Machine-learning estimates, not calculations

wurtzite GaN, nearest-neighbour configuration of La at a site normally held by Ga and the Ag_Ga substitutional defect | ML-estimated HSE06 | binding energy (Fermi level at the valence band's top) 0.2 eV
monoclinic HfO2, As-on-O substitution and the Cu interstitial side by side | surrogate HSE06 (remark: shallow levels aren't counted) | E(+1/0) − E_VBM 2.6 eV
α-quartz SiO2, interstitial Cu next to interstitial H | ML-estimated HSE06 | binding energy of the pair in charge state +2 -1.08 eV
Si2N2O (Cmc21), one K atom in place of a host Si atom immediately neighbouring a single Li interstitial | ML-HSE06 | binding energy with the Fermi level at the valence band's top 0.16 eV
wurtzite ZnO, Ba on Zn's site next to Cu on Zn's site | ML-predicted HSE06 (remark: shallow levels aren't counted) | transition level for +1/0 relative to the VBM 0.27 eV
ZnS (F-43m), Ta_int with charge +3, zinc-blende | estimated HSE06 | hopping barrier for long-range diffusion 1.41 eV
alpha-Al2O3, C at an Al site paired with a Sb_Al substitution | ML-HSE06 (remark: shallow levels aren't counted) | transition level above valence band (-1/-3) 5.87 eV
C (Fd-3m), Si migration by the interstitial mechanism, diamond-cubic, charge +4 | surrogate r2SCAN | hopping barrier for long-range diffusion 2.74 eV